| formula | space group | functional | estimated band gap [eV] |
|---|---|---|---|
| K15Na7GeSb8 | #217 | ML-HSE06 | 1.46 |